Estimated by a model fitted to DFT

surrogate hybrid DFT (HSE06) predicts that the zinc-iron pair (Zn$_\text{Sr}$–Fe$_\text{Ti}$) in tetragonal STO (remark: shallow levels aren't counted) has a transition level ε(-/0) measured from the VBM of 0.9 eV.
estimated hybrid DFT (HSE06) predicts that the scandium-chlorine pair (Sc$_\text{Si}$–Cl$_\text{Si}$) in 4H-silicon carbide (remark: shallow levels aren't counted) has a transition level ε(+/2+) measured from the VBM of 1.23 eV.
ML-predicted hybrid DFT (HSE06) predicts that the oxygen-molybdenum pair (O$_\text{Ga}$–Mo$_\text{Ga}$) in β-gallium(III) oxide in C2/m, No. 12 (remark: shallow levels aren't counted) has a transition level ε(-/0) measured from the VBM of 3.39 eV.
ML-predicted hybrid DFT (HSE06) predicts that Ga on Sn's site next to Sr on Sn's site in alpha-SnO in P4/nmm (remark: shallow levels aren't counted) has a transition level ε(0/+) measured from the VBM of 0.19 eV.
surrogate hybrid DFT (HSE06) gives the lithium-carbon pair (Li$_\text{i}$–C$_\text{Ga}$) in gallium nitride (GaN) (remark: shallow levels aren't counted) a transition level ε(+/2+) measured from the VBM of 2.86 eV.
ML-estimated hybrid DFT (HSE06) predicts that the sulfur-boron pair (S$_\text{O}$–B$_\text{Mg}$) in magnesium oxide (MgO) (remark: shallow levels aren't counted) has a transition level ε(-/0) measured from the VBM of 5.99 eV.
estimated hybrid DFT (HSE06) gives Ag on B's site next to O on N's site in h-BN in P63/mmc (remark: shallow levels aren't counted) a transition level ε(-/0) measured from the VBM of 1.78 eV.
surrogate hybrid DFT (HSE06) predicts that Al on Ca's site next to B on Ca's site in CaF2 in Fm-3m (remark: shallow levels aren't counted) has a transition level ε(0/2+) measured from the VBM of 7.01 eV.
ML-hybrid DFT (HSE06) predicts that the manganese-cobalt pair (Mn$_\text{i}$–Co$_\text{i}$) in monoclinic hafnia (remark: shallow levels aren't counted) has a transition level ε(2-/-) measured from the VBM of 5.2 eV.
ML-predicted hybrid DFT (HSE06) predicts that the nitrogen-tellurium pair (N$_\text{i}$–Te$_\text{O}$) in cuprite copper(I) oxide (remark: shallow levels aren't counted) has a transition level ε(0/+) measured from the VBM of 1.07 eV.
estimated hybrid DFT (HSE06) gives the tin-niobium pair (Sn$_\text{La}$–Nb$_\text{La}$) in hexagonal lanthana in P$\bar{3}$m1, No. 164 (remark: shallow levels aren't counted) a transition level ε(0/+) measured from the VBM of 3.78 eV.
estimated hybrid DFT (HSE06) predicts that the copper-vacancy pair (Cu$_\text{i}$–Vac$_\text{P}$) in indium phosphide (InP) (remark: shallow levels aren't counted) has a transition level ε(0/2+) measured from the VBM of 0.8 eV.
ML-hybrid DFT (HSE06) gives the antimony-arsenic pair (Sb$_\text{Al}$–As$_\text{O}$) in sapphire (aluminum oxide) (remark: shallow levels aren't counted) a transition level ε(2+/3+) measured from the VBM of 1.61 eV.
ML-estimated hybrid DFT (HSE06) gives In on Ti's site next to W on Ti's site in rutile TiO2 in P42/mnm (remark: shallow levels aren't counted) a transition level ε(-/0) measured from the VBM of 3.17 eV.
ML-hybrid DFT (HSE06) gives the nitrogen-aluminum pair (N$_\text{i}$–Al$_\text{Zr}$) in monoclinic zirconium dioxide (remark: shallow levels aren't counted) a transition level ε(2+/4+) measured from the VBM of 0.58 eV.
estimated hybrid DFT (HSE06) gives the gallium-boron pair (Ga$_\text{Sn}$–B$_\text{Sn}$) in rutile tin dioxide in P4$_2$/mnm, No. 136 (remark: shallow levels aren't counted) a transition level ε(2-/-) measured from the VBM of 1.54 eV.
ML-predicted hybrid DFT (HSE06) predicts that the lithium-molybdenum pair (Li$_\text{i}$–Mo$_\text{Ga}$) in gallium arsenide (GaAs) (remark: shallow levels aren't counted) has a transition level ε(0/+) measured from the VBM of 0.78 eV.
ML-hybrid DFT (HSE06) gives interstitial C next to interstitial Ni in C in Fd-3m (remark: shallow levels aren't counted) a transition level ε(-/0) measured from the VBM of 3.75 eV.
estimated hybrid DFT (HSE06) predicts that the vacancy-lanthanum pair (Vac$_\text{N}$–La$_\text{Si}$) in β-silicon nitride (remark: shallow levels aren't counted) has a transition level ε(2-/-) measured from the VBM of 3.96 eV.
surrogate hybrid DFT (HSE06) gives the vacancy-selenium pair (Vac$_\text{O}$–Se$_\text{O}$) in sinoite (disilicon dinitride oxide) (remark: shallow levels aren't counted) a transition level ε(0/2+) measured from the VBM of 1.38 eV.
ML-predicted hybrid DFT (HSE06) gives Mo on Ce's site next to Te on O's site in ceria (CeO2) in Fm-3m (remark: shallow levels aren't counted) a transition level ε(0/+) measured from the VBM of 2.73 eV.
surrogate hybrid DFT (HSE06) gives Li on Zr's site next to Si on Hf's site in HfZrO4 in Pc (an ordered alloy) (remark: shallow levels aren't counted) a transition level ε(5-/3-) measured from the VBM of 5.53 eV.
ML-predicted hybrid DFT (HSE06) gives the tin-silicon pair (Sn$_\text{Al}$–Si$_\text{Al}$) in aluminum nitride (AlN) (remark: shallow levels aren't counted) a transition level ε(2-/0) measured from the VBM of 5.42 eV.
ML-estimated hybrid DFT (HSE06) predicts that the lithium-hafnium pair (Li$_\text{B}$–Hf$_\text{B}$) in cubic boron arsenide (remark: shallow levels aren't counted) has a transition level ε(0/+) measured from the VBM of 0.29 eV.
surrogate hybrid DFT (HSE06) gives the niobium-nitrogen pair (Nb$_\text{In}$–N$_\text{O}$) in bixbyite indium(III) oxide (remark: shallow levels aren't counted) a transition level ε(5+/6+) measured from the VBM of 0.42 eV.